{"compound": "SrPo(BO3)2", "space_group": "R-3", "method": "ML-DFT-r2SCAN", "effective mass of electrons [mₑ]": 1.38}